Estimated by a model fitted to DFT

According to ML-predicted r2SCAN+rVV10, Fd-3m Ge(111) on Fm-3m HoN(100) has an interfacial work of separation of 1.3 J m-2.

According to ML-predicted r2SCAN+rVV10, tetragonal MgF2(101) on top of zinc-blende AlSb(100) has an interfacial work of separation of 0.4 J m-2.

According to ML-predicted r2SCAN+rVV10, hexagonal Ta4AlC3(0001) on top of hexagonal Hf5Si3(10-10) has an interfacial work of separation of 4.6 J m-2.

At the ML-predicted r2SCAN+rVV10 level, fcc Au(110) on top of hexagonal ZrB2(10-11) shows an interfacial work of separation of 2.9 J m-2.